# Surrogate-model predictions for materials that may not exist

ML-r2SCAN+rVV10 predicts that amorphous Hf79Ti11Fe6Rh4 oxide (remark: a learned potential made the glass) has an energy of formation of -3.53 eV atom⁻¹. ML-r2SCAN+rVV10 predicts that amorphous Hf0.76Zr0.14Sr0.1O1.453N0.298 (remark: a learned potential made the glass) has an energy of formation of -3.33 eV atom⁻¹. ML-r2SCAN+rVV10 predicts that amorphous Al-Zn-Ga-O (cation ratio Al:Zn:Ga = 46:36:18) (remark: a learned potential made the glass) has an energy of formation of -2.46 eV atom⁻¹. ML-r2SCAN+rVV10 predicts that amorphous germanium-antimony-tellurium (44 at.% Ge, 11 at.% Sb and 45 at.% Te) (remark: a learned potential made the glass) has an energy of formation of 0.08 eV atom⁻¹. ML-r2SCAN+rVV10 predicts that amorphous Pb-Bi-Nb-O (cation ratio Pb:Bi:Nb = 54:34:12) (remark: a learned potential made the glass) has an energy of formation of -1.54 eV atom⁻¹. ML-r2SCAN+rVV10 gives amorphous Zn65Ga21Ni14 oxide (remark: a learned potential made the glass) an energy of formation of -1.64 eV atom⁻¹. ML-r2SCAN+rVV10 gives amorphous Co58Sr42 oxide (remark: a learned potential made the glass) an energy of formation of -2.26 eV atom⁻¹. ML-r2SCAN+rVV10 gives amorphous gallium-silicon-tellurium (10 at.% Ga, 16 at.% Si and 74 at.% Te) (remark: a learned potential made the glass) an energy of formation of -0.03 eV atom⁻¹. ML-r2SCAN+rVV10 predicts that amorphous Zn-In-Al-O (cation ratio Zn:In:Al = 66:17:17) (remark: a learned potential made the glass) has an energy of formation of -1.90 eV atom⁻¹. ML-r2SCAN+rVV10 predicts that amorphous Al-Si-Ca-O (cation ratio Al:Si:Ca = 57:39:4) (remark: a learned potential made the glass) has an energy of formation of -3.10 eV atom⁻¹. ML-r2SCAN+rVV10 gives amorphous (Si0.68Hf0.32)O2 (remark: a learned potential made the glass) an energy of formation of -3.16 eV atom⁻¹. ML-r2SCAN+rVV10 predicts that amorphous As9Se76S15 (remark: a learned potential made the glass) has an energy of formation of 0.07 eV atom⁻¹. ML-r2SCAN+rVV10 gives amorphous Si-Ge-B-O (cation ratio Si:Ge:B = 54:24:22) (remark: a learned potential made the glass) an energy of formation of -2.56 eV atom⁻¹. ML-r2SCAN+rVV10 predicts that amorphous Te46Si40Ti14 oxide (remark: a learned potential made the glass) has an energy of formation of -2.12 eV atom⁻¹. ML-r2SCAN+rVV10 gives amorphous Si32.2B4.8O46N17 (remark: a learned potential made the glass) an energy of formation of -2.31 eV atom⁻¹. ML-r2SCAN+rVV10 predicts that amorphous C58Si42 at 2.008 g/cm³ (remark: a learned potential made the glass) has an energy of formation of 0.49 eV atom⁻¹.